Values estimated by a neural network.

We ran ML-r2SCAN, quasi-harmonic to first order on Eu₂Al₂Ge₃ [C2/m] and found that its αV/3 at 300 K (r2SCAN) is 12.8 10⁻⁶/K.

When Hf₃Th₆N₈ [I-4m2] is calculated with ML-r2SCAN, quasi-harmonic to first order, the αV/3 at 300 K (r2SCAN) is 6.5 10⁻⁶/K.

We ran ML-r2SCAN, quasi-harmonic to first order on V11Zn2B2AuC [P-31m] and found that its αV/3 at 300 K (r2SCAN) is 7.4 10⁻⁶/K.

We ran ML-r²SCAN on NiPt3Ge4 [P21/m] and found that its average linear thermal expansion coefficient at 300 K is 11.4 10⁻⁶/K.

When Fe₃AlSi₂ [P4/mmm] is calculated with ML-r2SCAN, quasi-harmonic to first order, the αV/3 at 300 K (r2SCAN) is 7.7 10⁻⁶/K.

When Nb₂O₅ [C2/c] is calculated with ML-r²SCAN, the average linear thermal expansion coefficient at 300 K is 4.3 10⁻⁶/K.

When alpha-Mg₂GeO₄ is calculated with ML-r2SCAN, quasi-harmonic to first order, the αV/3 at 300 K (r2SCAN) is 9.8 10⁻⁶/K.

We ran ML-r²SCAN on SrNb2O6 [Pbcn] and found that its average linear thermal expansion coefficient at 300 K is 8.1 10⁻⁶/K.

When ordered NiHg₀.₅Cd₀.₅ [Fdd2] is calculated with ML-r2SCAN, quasi-harmonic to first order, the αV/3 at 300 K (r2SCAN) is 18.0 10⁻⁶/K.

We ran ML-r2SCAN, quasi-harmonic to first order on NiSb₂O₆ [P-31m] and found that its αV/3 at 300 K (r2SCAN) is 6.8 10⁻⁶/K.

We ran ML-r2SCAN, quasi-harmonic to first order on Ba₂Ca₄Sn₄B₆O₂₃ [I4mm] and found that its αV/3 at 300 K (r2SCAN) is 7.4 10⁻⁶/K.

When NiH₂ [P4₂/mnm] is calculated with ML-r²SCAN, the average linear thermal expansion coefficient at 300 K is 11.6 10⁻⁶/K.